Surrogate-model predictions

estimated HSE06 gives the nearest-neighbour pair of interstitial Ga and a single Ga interstitial in wurtzite GaN (P63mc) a binding energy (positive if they attract) (Fermi level at the conduction band's bottom) of 1.37 eV.
ML-HSE06 gives the 1NN complex of the V_O defect with one C atom in place of a host Al atom in θ-Al2O3 (remark: shallow levels aren't counted) a (+1/0) level measured from the valence band maximum of 4.41 eV.
ML-HSE06 gives Be replacing a Ge atom paired with Sc in place of one Ge atom in α-quartz GeO2 (remark: shallow levels aren't counted) a -2/-3 transition level relative to the CBM (downward) of 1.3 eV.
ML-HSE06 gives substitutional N on the O site in the first coordination shell of one N atom in place of a host O atom in HfO2 (Pca21) (remark: shallow levels aren't counted) a ε(+2/+1) above the valence band maximum of 2.49 eV.
ML-estimated HSE06 predicts that As on In's site next to Nb on In's site in zinc-blende InP (F-43m) (remark: shallow levels aren't counted) has a transition level for +4/+3 relative to the VBM of 0.01 eV.
estimated HSE06 predicts that the Fe_Sn-Ge_Sn pair in rutile SnO2 (P42/mnm) has a stabilization energy of the pair in Fe_Sn(0) + Ge_Sn(0) → Fe_Sn–Ge_Sn(0) of 0.05 eV.
estimated HSE06 gives a vacancy left by a missing La atom in the first coordination shell of one Cl atom in place of a host O atom in rhombohedral LaAlO3 (remark: shallow levels aren't counted) a (0/-2) level measured from the valence band maximum of 0.96 eV.
ML-predicted HSE06 predicts that Bi on the C sublattice paired with the N_C substitutional defect at nearest-neighbour distance in 4H-SiC (P63mc) (remark: shallow levels aren't counted) has a ε(+2/0) − E_V of 2.14 eV.
surrogate HSE06 gives N occupying one O site as a nearest neighbour of Zr substituting for Zn in wurtzite ZnO (P63mc) (remark: shallow levels aren't counted) a +2/+1 thermodynamic level below the CBM of 2.47 eV.
surrogate HSE06 predicts that a nearest-neighbor pair of substitutional Mo on the Zn sublattice and a F_Te substitution in zinc-blende ZnTe has a binding energy (positive if they attract) (Fermi level at the valence band's top) of 0 eV.
estimated HSE06 gives substitutional Sc on the Al site and the Nb-on-Al substitution side by side in wurtzite AlN (P63mc) a Fermi-level-dependent binding energy at mid-gap of 0.09 eV.
estimated HSE06 gives Pt at a Si site paired with interstitial Cr in silicon a binding energy (positive if they attract) (Pt_Si(0) + Cr_i(+1) → Pt_Si–Cr_i(+1)) of 0.85 eV.
ML-estimated HSE06 predicts that a single W atom replacing B and interstitial K on neighbouring sites in h-BN (P63/mmc) has an association energy for W_B(-1) + K_i(+1) → W_B–K_i(0) of 2.42 eV.
surrogate HSE06 predicts that the W_Ga-Cu_i complex in zinc-blende GaSb has a binding energy with pair and constituents neutral of 0.59 eV.
ML-estimated HSE06 gives Hf on the Ga sublattice immediately neighbouring Zn on the Ga sublattice in zinc-blende GaAs (F-43m) a Fermi-level-dependent binding energy at mid-gap of 0.32 eV.
ML-estimated r2SCAN gives Y on the B site paired with a B vacancy in charge state +3 in BAs (F-43m) (zinc-blende) a long-range migration barrier of 3.89 eV.
ML-predicted HSE06 gives the 1NN complex of the Cl_O substitutional defect with the Al-on-Y substitution in bixbyite Y2O3 a binding energy at E_F = mid-gap of 1.22 eV.
ML-HSE06 gives Se on O's site next to interstitial Mn in bixbyite In2O3 (remark: shallow levels aren't counted) a ε(+3/+2) measured down from the conduction band edge of 1.27 eV.
ML-HSE06 gives the Zr monovacancy immediately neighbouring the F_i defect in baddeleyite (ZrO2) (remark: shallow levels aren't counted) a location of ε(-1/-3) above the valence band edge of 2.12 eV.
estimated HSE06 gives a single Be interstitial next to Si at a site normally held by N in β-Si3N4 (remark: shallow levels aren't counted) a transition level above valence band (+3/+1) of 1.31 eV.
surrogate HSE06 gives a nearest-neighbor pair of an extra, interstitial nitrogen atom and substitutional fluorine on the oxygen sublattice in hexagonal La2O3 an energy lowering upon pairing, F_O(+1) + N_i(+2) → F_O–N_i(+3) of -0.18 eV.
surrogate HSE06 predicts that Ag substituting for Ti directly beside Sc on the Sr sublattice in tetragonal SrTiO3 has a fixed-charge binding energy for Ag_Ti(0) + Sc_Sr(+1) → Ag_Ti–Sc_Sr(+1) of 0.26 eV.
ML-predicted HSE06 predicts that the H_i defect and Ga substituting for O side by side in wurtzite BeO (P63mc) has a stabilization energy of the pair in Ga_O(+5) + H_i(+1) → Ga_O–H_i(+6) of -2.14 eV.
ML-HSE06 predicts that the Nb_In-Ta_Zn complex in InGaZnO4 (P2/m) (an ordered alloy) has a defect-pair binding energy for Nb_In(+2) + Ta_Zn(+3) → Nb_In–Ta_Zn(+5) of -1.32 eV.